Compound & Symmetry & System & Method & Remark & Result \\
\hline
Nb2CS10 & P21212 & Rh on S's site, in the growth that favours it most & ML-r²SCAN+rVV10 with HSE06 band edges & further charges may be stable & E_form (E_F at midgap) 2.64 eV \\
Zr₅CN₄ & Cmcm & - & ML-r2SCAN & - & electron-phonon resistivity at 300 K 19.1 μΩ-cm \\
Pt₃Mo on an a-HfO₂ substrate, interfacial oxygen 7 nm⁻² & - & - & ML-r2SCAN & a learned potential made the glass & unrelaxed work of adhesion 2.76 J/m^2 \\
Sr₃Lu₂O₆ & I4/mmm & neutral oxygen monovacancy (V_O), O-rich & ML-r2SCAN & - & defect formation enthalpy ΔH_f 6.27 eV \\
SrAuGa & P6₃/mmc & - & ML-LDA & - & predicted E_g 0.00 eV \\
Ba₈PdPtAg₂ & P2/m & - & ML-r2SCAN & - & predicted E_g 0.00 eV \\
1L-WSi₂N₄ in contact with Sn(100) & - & - & ML-r²SCAN+rVV10 & - & rigid work of separation 0.33 J/m^2 \\
ZnLaCuIn & F-43m & - & ML-r2SCAN & - & G-modulus 26.5 GPa \\
Cd(NH₃)₂F₂ & P2₁ & - & ML-r²SCAN+rVV10 & - & hole mass 2.16 m₀ \\
Rb₃NbSe₄ & Fmm2 & - & ML-GW (G0W0@r²SCAN) & - & predicted E_g 3.52 eV \\
SmInS₃ & Pnma & (1 0 2) surface plane, from the bulk band edges & ML-r²SCAN+rVV10 & 4f levels left out & ionization energy 6.34 eV \\
La2Zr3Sc2Zn3 & P4/mmm & - & ML-r²SCAN, quasi-harmonic to first order & - & r²SCAN orientation-averaged coefficient of linear thermal expansion at room temperature 10.4 ×10⁻⁶ K⁻¹ \\